# Learned estimates of DFT results for known or invented materials (not first-principles results)

Task: estimate the ML-r2SCAN shifted to the HSE06 gap result for triclinic RbNaZr2SiSnO9 (space group P-1).
Answer: birefringence at long wavelengths 0.046

Task: estimate the ML-r2SCAN shifted to the HSE06 gap result for trigonal Zn15Np4Mg5N20 (space group P3).
Answer: birefringence at long wavelengths 0.090

Q: What does ML-r2SCAN+rVV10 shifted to the HSE06 gap give for triclinic Si12H6F4 (space group P-1)?
A: The birefringence at long wavelengths is 0.44.

Q: What does ML-r2SCAN shifted to the HSE06 gap give for rhombohedral Ga3KFr2F12 (space group R-3m)?
A: The birefringence at long wavelengths is 0.0091.

Q: What does ML-r2SCAN shifted to the HSE06 gap give for monoclinic LiSiS2 (space group P2/m)?
A: The birefringence at long wavelengths is 0.140.

Q: What does ML-r2SCAN+U+rVV10 shifted to the HSE06 gap give for SnCoH2Cl8 (space group C2/m)?
A: The birefringence at long wavelengths is 0.146.

Q: What does ML-r2SCAN+rVV10 shifted to the HSE06 gap give for hexagonal KH3Se2 (space group P63)?
A: The birefringence at long wavelengths is 0.115.

Q: What does ML-r2SCAN shifted to the HSE06 gap give for Rb2Sr3Mg9P6N22 (space group C2/m)?
A: The birefringence at long wavelengths is 0.040.

Q: What does ML-r2SCAN+U+rVV10 shifted to the HSE06 gap give for Au6SeCl14O (space group I-4)?
A: The birefringence at long wavelengths is 0.198.

Q: What does ML-r2SCAN shifted to the HSE06 gap give for RbP (space group I41/acd)?
A: The birefringence at long wavelengths is 0.35.

Q: What does ML-r2SCAN shifted to the HSE06 gap+SOC give for monoclinic Hg4BiS2Cl5 (space group P21)?
A: The birefringence at long wavelengths is 0.175.

Q: What does ML-r2SCAN shifted to the HSE06 gap give for monoclinic Nb2Te4O13 (space group P21/c)?
A: The birefringence at long wavelengths is 0.089.

Q: What does ML-r2SCAN+U shifted to the HSE06 gap give for rhombohedral Ni2Na3CrAs6O24 (space group R3)?
A: The birefringence at long wavelengths is 0.160.

Task: estimate the ML-r2SCAN shifted to the HSE06 gap result for triclinic Zn3Rb2Fr4F17 (space group P1).
Answer: birefringence at long wavelengths 0.197

Q: What does ML-r2SCAN shifted to the HSE06 gap give for monoclinic Ta12Y4O35Se (space group Cm)?
A: The birefringence at long wavelengths is 0.071.

Q: What does ML-r2SCAN+rVV10 shifted to the HSE06 gap give for triclinic Li10H2F4O2S (space group P-1)?
A: The birefringence at long wavelengths is 0.047.

Task: estimate the ML-r2SCAN shifted to the HSE06 gap result for monoclinic magnesium metaphosphate (space group C2/c).
Answer: birefringence at long wavelengths 0.0248

Q: What does ML-r2SCAN+rVV10 shifted to the HSE06 gap give for monoclinic C15H20BrNbO3 (space group P21)?
A: The birefringence at long wavelengths is 0.097.

Q: What does ML-r2SCAN shifted to the HSE06 gap give for Sr4Cr2Ge3S10 (space group P1)?
A: The birefringence at long wavelengths is 0.175.

Q: What does ML-r2SCAN+rVV10 shifted to the HSE06 gap give for monoclinic CoAsP (space group P21)?
A: The birefringence at long wavelengths is 0.179.

Q: What does ML-r2SCAN shifted to the HSE06 gap give for tetragonal Al2CuAgS4 (space group I-42m)?
A: The birefringence at long wavelengths is 0.062.

Q: What does ML-r2SCAN+rVV10 shifted to the HSE06 gap give for monoclinic Al2ZnSe2S2 (space group C2)?
A: The birefringence at long wavelengths is 0.0186.

Task: estimate the ML-r2SCAN+rVV10 shifted to the HSE06 gap result for monoclinic PbSr2S4 (space group P21/c).
Answer: birefringence at long wavelengths 0.074

Task: estimate the ML-r2SCAN+rVV10 shifted to the HSE06 gap result for monoclinic Mg5BaTe2P4 (space group P21/m).
Answer: birefringence at long wavelengths 0.134